Compound & Symmetry & System & Method & Remark & Result \\
\hline
rhombohedral zinc metasilicate & R3c & - & ML-DFT-r2SCAN & - & predicted band gap E$_g$ 4.26 eV \\
Fm-3m Ag(111) on P-3m1 Ni2In3(0001) & - & - & ML-r2SCAN+rVV10 & this method failed a lab check & work of interfacial separation 1.93 J m⁻² \\
a-GaGeSnO$_x$ (Ga:Ge:Sn = 41:41:18) & - & - & ML-DFT-r2SCAN & a learned potential made the glass & static dielectric constant 10.4 \\
ScBe6ZnGaCu3 & Fm-3m & - & ML-DFT-r2SCAN & - & shear modulus 80 GPa \\
AlB$_2$(0001) contact to Ca$_4$P$_2$O(101), coincidence cell 2 & - & - & ML-r2SCAN+rVV10 with HSE06 band edges & this method failed a lab check & barrier height Φ$_{Bn}$ 1.16 eV \\
a-SiLaBO$_x$ (Si:La:B = 63:25:12) & - & - & ML-r2SCAN+rVV10 & a learned potential made the glass & density ρ 3.46 g cm⁻³ \\
rhombohedral Ga4 Hg1 Sb4 Te1 & R3m & vacant Sb site, growth conditions most conducive to defect formation & ML-r2SCAN+rVV10 with HSE06 band edges & further charges may be stable & formation energy with the Fermi level at midgap 1.76 eV \\
film of Si$_{0.8}$Dy$_{0.2}$O$_{1.38}$N$_{0.35}$ on monolayer MoS$_2$ & - & - & ML-r2SCAN with hybrid band edges & a learned potential made the glass; this method failed a lab check; 4f levels left out & electron tunneling barrier 2.64 eV \\